Estimates only: a machine-learned model predicted what each named method would give, and no value below is a calculation or measurement. Some random noise has been added.

When B replacing Zn paired with Ag replacing Zn in zinc(II) oxide is treated with ML-predicted HSE06, the binding energy (positive if they attract) (between neutral defects) is 3.0 eV.
Modelling the vacancy-centred S2MgV cluster in diamond-cubic Ge with ML-predicted HSE06, one finds that the cluster binding energy (isolated neutral vacancy and dopants minus the neutral cluster) is about 6.0 eV.
ML-predicted r²SCAN puts the best-site segregation energy (interface minus semiconductor interior) for an extra lithium atom between lattice sites in the interfacial region of Dy0.6Hf0.4O1.7/SiGe3 (001) (remark: an idealized interface; a learned potential made the glass) at -2.51 eV.
At the ML-predicted HSE06 level, the binding energy of the added interstitial for the complex formed when the fluorine interstitial joins a vacant site bordered by two Se in substitutional positions in diamond cubic silicon (Fd-3m) (remark: all defects neutral) is 2.9 eV.
The short answer is that the ML-predicted HSE06 binding energy of the complex (neutral pair from neutral constituents, positive if bound) for the Ca_Zr-Te_O complex in zircon (ZrSiO₄) is 3.3 eV.
Next is a cluster of four Te substituted next to a vacancy in diamond-cubic germanium with one zinc atom in an interstitial position attached, where ML-predicted HSE06 puts the sequential binding energy (energy with which the preformed neutral cluster holds one further neutral interstitial) at 0.8 eV.
[ML-predicted HSE06] The binding energy (neutral pair from neutral constituents, energy released on pairing) for the hafnium–nitrogen complex (Hf_B–N_As) in cubic BAs (#216) is about 3.1 eV.
Q: What is the ML-predicted HSE06 binding energy Eb (neutral pair from neutral constituents, isolated defects minus complex) for P_Si-Cu_i in zircon-type ZrSiO4? A: 0.70 eV.
